Surrogate-model predictions

| Crystal | Symmetry | Case | Functional | Migration barrier [eV] |
|---|---|---|---|---|
| corundum Al2O3 | R-3c, rhombohedral | ruthenium hopping between interstitial positions, net charge +4 | estimated r2SCAN | 4.25 |